These calculated values have been blurred a little, so none is exact

According to approximate HSE06, Hf substituting for Al and the Si_Al substitutional defect side by side in wurtzite AlN (P63mc) (remark: the host may rearrange around Hf_Al–Si_Al(-2)) has a -1/-2 level below the conduction band minimum of 0.15 eV. At the approximate HSE06 level, the -2 state of Ti_Ga + V_Ga complex in GaSb (F-43m) (zinc-blende) shows a kinetic barrier to long-range diffusion (in all three dimensions) of 1.69 eV. According to approximate r2SCAN, Sb_int with charge +3 in wurtzite GaN (remark: In r2SCAN another form that isn't compact lies up to 0.1 eV below the one that the barrier counts from) has a migration barrier (within the (0 0 1) plane) of 1.87 eV. At the approximate HSE06 level, F substituting for O in the first coordination shell of one Zr atom in place of a host Y atom in bixbyite Y2O3 shows a transition level above valence band (+1/0) of 4.64 eV. At the approximate HSE06 level, As in place of one Si atom next to Ga in place of one Si atom in 4H-SiC shows a reaction energy gain for As_Si(+1) + Ga_Si(-1) → As_Si–Ga_Si(0) of 0.44 eV. According to approximate HSE06, substitutional Ga on the Al sublattice next to interstitial Cu in α-Al2O3 has a binding energy (positive if they attract) (between neutral defects) of 1.54 eV. According to approximate HSE06, one Ti atom in place of a host Ga atom and the V_Ga defect side by side in beta-Ga2O3 (C2/m) has an energy of the +1/0 transition below the conduction band bottom of 3.38 eV. According to approximate HSE06, a complex of the H interstitial and the O monovacancy at nearest-neighbour separation in orthorhombic Si2N2O has a binding energy for v_O(-1) + H_i(-1) → v_O–H_i(-2) of 0.37 eV. According to approximate HSE06, an extra, interstitial H atom beside Au at a Si site in diamond cubic Si has a charge transition level (0/-1) below the conduction band minimum of 0.55 eV. At the approximate HSE06 level, a complex of a Ti_Hf substitution and an O_i interstitial in polar orthorhombic HfO2 shows a binding energy associated with Ti_Hf(-2) + O_i(-2) → Ti_Hf–O_i(-4) of 0.09 eV. According to approximate r2SCAN, the 0 state of interstitially diffusing C in BAs (F-43m) (zinc-blende, unpaired electrons: 2) (remark: If the spin changes on the way, to 0 unpaired electrons, the barrier in r2SCAN could be as low as 0.84 eV; If the spin changes on the way, to 0 unpaired electrons, the barrier in HSE06 could be as low as 0.78 eV) has a migration barrier (in all three dimensions) of 1.47 eV. At the approximate HSE06 level, the first-neighbour pair formed by a vacancy left by a missing C atom and the H_i defect in C (Fd-3m) (remark: v_C–H_i(-3) may not be converged) shows a ε(-2/-3) above the valence band maximum of 5.24 eV. At the approximate HSE06 level, a complex of a B atom occupying a Ga site and a Ga vacancy in zinc-blende GaAs (remark: B_Ga–v_Ga can rearrange into a lower defect; v_Ga can rearrange into a lower defect) shows a reaction energy gain for B_Ga(0) + v_Ga(-3) → B_Ga–v_Ga(-3) of -0.22 eV. According to approximate HSE06, Ge on La's site next to Hf on La's site in hexagonal La2O3 (remark: the host may rearrange around Ge_La–Hf_La(-2)) has an energy gain upon Ge_La(-3) + Hf_La(+1) → Ge_La–Hf_La(-2) of 0.74 eV. According to approximate HSE06, the 1NN complex of Mo substituting for In with C at a site normally held by O in bixbyite In2O3 (Ia-3) (remark: a level of C_O–Mo_In may be missing) has a fixed-charge binding energy for C_O(+2) + Mo_In(+1) → C_O–Mo_In(+3) of 0.41 eV. According to approximate HSE06, the oxygen vacancy paired with the oxygen vacancy in α-quartz GeO2 (P3121) (remark: v_O–v_O(+2) may not be converged) has a +2/0 thermodynamic level (from VBM) of 2.42 eV. At the approximate HSE06 level, the F_O-Mg_Zn pair in InGaZnO4 (P2/m) (an ordered alloy) shows an association energy for F_O(+1) + Mg_Zn(0) → F_O–Mg_Zn(+1) of -0.06 eV. According to approximate r2SCAN, As interstitial [-1] in ZnSe (F-43m) (zinc-blende) (remark: In r2SCAN, at the highest saddle, a mostly filled level lies 0.18 eV above the host's conduction edge, so with that method's gap the defect may not hold this charge there) has a migration barrier (in all three dimensions) of 1.07 eV. According to approximate HSE06, the Ge_Zr-Y_Zr complex in monoclinic ZrO2 has a transition level for 0/-1 relative to the VBM of 0.99 eV. According to approximate HSE06, a complex of the oxygen vacancy and a vacant oxygen site in HfSiO4 (I41/amd) has a binding energy of the +1 complex of 1.35 eV. At the approximate HSE06 level, the Ni_Zn–V_Zn complex in charge state -2 in ZnO (P63mc) (wurtzite, unpaired electrons: 2) shows an energy barrier for diffusion (excluding formation) (within the (0 0 1) plane) of 1.35 eV. According to approximate HSE06, F on S's site next to W on Mo's site in 2H-MoS2 (P63/mmc) has an energy released by the reaction F_S(+1) + W_Mo(0) → F_S–W_Mo(+1) of 0.34 eV. According to approximate r2SCAN, the -1 state of Al on the Cd site paired with a Cd vacancy in CdTe (zinc-blende) has a migration barrier (in all three dimensions) of 1.14 eV. According to approximate r2SCAN, Ga(i) in charge state +3 in rutile TiO2 has a migration energy (along [0 0 1]) of 0.37 eV.